Bi3AlO6 [Cmc21]; ML-r2SCAN; average electron effective mass: 1.0 m0
BiPtO2 [R-3m]; ML-r2SCAN; compression modulus: 148 GPa